Estimates from a network trained on simulations for known or invented materials (not simulated directly).

Compound	Symmetry	System	Method	Remark	Charge-state transition level (0/1+) referenced to the VBM [eV]
Sr4As2O	I4/mmm	La_Sr	ML-r2SCAN+rVV10 with HSE06 band edges	further charges may be stable	1.85